ML-r²SCAN gives AlSb3Se4 (space group P-6m2) an interband ε2 (2 eV) of 15.

ML-r²SCAN gives Sc₃Ti₁₀Sn₇Ru₂Au₂ (space group P3̄1m, no. 162) an interband ε2 (2 eV) of 20.

ML-r²SCAN gives TiPuMnCo (space group R3) an interband ε2 (2 eV) of 27.

ML-r²SCAN gives Al₂Zn₄Fe₃Cu₃Pd₅ (space group Immm, no. 71) an interband ε2 (2 eV) of 17.